Estimates only: a machine-learned model predicted what each named method would give, and no value below is a calculation or measurement. Some random noise has been added.

For sodium replacing aluminum neighboring a vanadium interstitial defect in AlN, we find the ML-predicted HSE06 binding energy of the complex for neutral defects (energy cost of separating the pair) to be 7.5 eV.
Evaluating the pairing energy (neutral defects, > 0 is attractive) for a scandium–selenium defect pair (Sc_{Ga}–Se_{As}) in CuAu-I ordered In0.5Ga0.5As (long-range-ordered alloy) with ML-predicted HSE06 gives 0.7 eV.
For the Si-on-Mo substitution adjacent to the Mo adatom in single-layer MoS2 (remark: all defects neutral), the pairwise binding energy expected from ML-predicted HSE06 is 3.21 eV.
ML-predicted HSE06 puts the binding energy (positive if they attract) (between neutral defects) for Be on Sc's site next to Na on Sc's site in cubic Sc2O3 (Ia-3) at -0.31 eV.
